Estimates, from a fitted model

# ML-estimated average atomic volume [Å³]; ML-estimated Debye temperature [kelvin]; ML-estimated bulk modulus [GPa]; ML-estimated thermal conductivity [W/(m K)]; ML-estimated heat of formation [eV per atom]
NdCu3(OH)6Cl3 | 12.05, 338, 49, 2.1, -1.37
Rb0.1Na0.9FeF3 | 12.44, 409, 66, 2.0, -2.70
TeBr | 33.5, 136, 16, 1.0, -0.25
Ca2CCl2O3 | 16.68, 326, 41, 2.3, -2.58
Ga4C3 | 12.69, 522, 140, 10, 0.16
SrYTi4N7 (P63mc) | 11.89, 636, 170, 3.5, -1.66
Be2GdNd5O11 | 13.44, 413, 140, 1.8, -3.59
VSiRh (Pnma) | 13.42, 507, 210, 10, -0.71
Cs2VAgTe4 (Ama2) | 38.9, 115, 14, 0.52, -0.69
Pt3TiK2O9 | 13.99, 311, 90, 3.8, -1.48
BaSrTm4O8 (P-31m) | 14.99, 381, 120, 1.7, -3.70
SnNi3Ge2 | 14.51, 341, 140, 48, -0.30
CoH5SeO5F | 9.82, 368, 36, 1.3, -1.10
Ga2Mg5Li2N6 | 11.29, 648, 110, 8, -0.89
TlRbC4As4 | 26.7, 143, 14, 2.1, 0.51
AgTaS6N4O2F6 | 17.55, 184, 16, 1.1, -1.01
TcCs3C4N4O2 | 22.8, 160, 16, 1.2, -0.59
BiDy3B4O12 | 11.81, 423, 140, 2.3, -2.99
AlMnSi | 12.60, 688, 140, 10, -0.33
LaCdAl4 | 21.2, 364, 72, 24, -0.36
H33Ge51Se4Cl3O4 | 18.19, 230, 26, 1.6, -0.10
Pb2V3Se5S18 | 23.8, 190, 19, 1.0, -0.40
Nd6As3Se4Br | 26.9, 246, 62, 1.3, -1.97
Hf3Rb4Se16 | 29.7, 162, 22, 0.72, -1.06